Mg<sub>2</sub>HgZnSe<sub>4</sub> in I-42m, No. 121 was studied in ML-r2SCAN, where its r2SCAN-BTE orientationally averaged lattice thermal conductivity at 300 K in the isotopically pure limit equals 2.73 W/mK.
The (023) surface of CsNdMgTe3 in Cmcm was studied in ML-r2SCAN (remark: 4f levels left out), where its ionization energy equals 4.69 eV.